Properties predicted by machine learning for materials that may not exist (not first-principles results)

We ran ML-r2SCAN+rVV10 on In2LiNaSe2S2 (space group P1, #1) and found that its hole mass is 1.08 m_e.
When glassy Si-Mg-Sc-O (cation ratio Si:Mg:Sc = 83:9:8) is calculated with ML-HSE06 (remark: a learned potential made the glass), the estimated gap with tail states is 5.79 eV.
When Zn2CdMgSe4 (space group I-42m, #121) is calculated with ML-r²SCAN, the static permittivity is 8.9.
We ran ML-r2SCAN+rVV10 on BaRa7Hf4S16 (space group P-42m) and found that its estimated band gap is 1.58 eV.
When a Br(S) center in Al2Cu2Se3S (space group C2, #5) (defect formation energy minimized over growth conditions) is calculated with ML-r2SCAN with HSE06 band edges (remark: further charges may be stable), the formation energy with Fermi level in mid gap is 1.34 eV.
When the (31-1) surface of K12Na8Sn5O20 (space group C2/m) (from the bulk band edges) is calculated with ML-HSE06, the ionization potential is 4.21 eV.
When Al on As's site in CdAs2 (space group I4122) is calculated with ML-r2SCAN+rVV10 with HSE06 band edges (remark: further charges may be stable), the transition level above valence band (+1/0) is 0.37 eV.
We ran ML-r2SCAN+rVV10 on Pt(111) on Cu2GeTe3(010), fit 4 (remark: this method failed a lab check) and found that its work of separation is 1.86 J/m².